# Estimates from a network trained on simulations for materials that may not exist

[ML-r²SCAN] Mg6PdCu2 [Immm]: shear modulus μ = 27.4 GPa
[ML-r²SCAN] Bi3InMo2O12 [C2/c]: shear modulus μ = 35.6 GPa
[ML-r²SCAN] Y3Al4Ga7 [P-31m]: shear modulus μ = 38.2 GPa
[ML-r2SCAN+rVV10] Bi6SnTe10 [R-3m]: shear modulus μ = 20.4 GPa
[ML-r²SCAN] Ti2TlFeB2 [P63/mmc]: shear modulus μ = 104 GPa
[ML-r2SCAN+rVV10] MnMo2S6 [C2/m]: shear modulus μ = 30.4 GPa
[ML-r²SCAN] Li4Zr15PoWO36 [C2221]: shear modulus μ = 72 GPa
[ML-r2SCAN+rVV10] Y6As2C3Te [C2/m]: shear modulus μ = 56 GPa
[ML-r2SCAN+rVV10] AgGa2SbS2 [P-6]: shear modulus μ = 21.5 GPa
[ML-r²SCAN] MgNi4Al3 [P4/mmm]: shear modulus μ = 72 GPa
[ML-r²SCAN] LaC8 [P6/mmm]: shear modulus μ = 112 GPa
[ML-r²SCAN] SrPr2NiO5 [Immm]: shear modulus μ = 58 GPa
[ML-r²SCAN] Ba2Mg14Ir8Cu21 [P4/nmm]: shear modulus μ = 37.1 GPa
[ML-r²SCAN] HfV5CrGa7Au2 [C2/m]: shear modulus μ = 72 GPa
[ML-r²SCAN] Ti2Ge3 [Cmce]: shear modulus μ = 75 GPa
[ML-PBEsol] Ti4C8SeN [Cm]: shear modulus μ = 109 GPa
[ML-r²SCAN] Sr2Al4Ni9Ag3Sn2 [P4/mmm]: shear modulus μ = 34.5 GPa
[ML-r2SCAN+rVV10] BaZnAs2 [I4/mmm]: shear modulus μ = 33.8 GPa
[ML-r2SCAN+rVV10] FeRhO3 [P63/mmc]: shear modulus μ = 82 GPa
[ML-r²SCAN] FeNb2Mo3 [Cmcm]: shear modulus μ = 85 GPa
[ML-PBEsol] WAl4B4 [P21/m]: shear modulus μ = 105 GPa
[ML-r²SCAN] La2Y2TlIO11 [Cmce]: shear modulus μ = 56 GPa
[ML-r²SCAN] Mn3V5Si5Ni24Rh3 [Pm-3m]: shear modulus μ = 95 GPa
[ML-r²SCAN] HoMn2Al2Cu2B [R-3m]: shear modulus μ = 68 GPa
[ML-PBEsol] Ca2LaNi [Amm2]: shear modulus μ = 12.8 GPa
[ML-r2SCAN+rVV10] Cu2HgSiSSe3 [Cm]: shear modulus μ = 26.1 GPa
[ML-LDA] MoTe4 [R-3m]: shear modulus μ = 24.2 GPa
[ML-LDA] La3Y9Ag10Sb2 [Pnnn]: shear modulus μ = 26.8 GPa
[ML-r2SCAN+rVV10] ordered CdGeAs1.5P0.5 [C2]: shear modulus μ = 32.9 GPa
[ML-r²SCAN] Mg2BeZn3CdSe7 [Imm2]: shear modulus μ = 25.1 GPa
[ML-r²SCAN] Ni3PtCd4 [Pm-3m]: shear modulus μ = 42.3 GPa
[ML-r²SCAN] Cd2Zn2TeSe3 [C2]: shear modulus μ = 20.7 GPa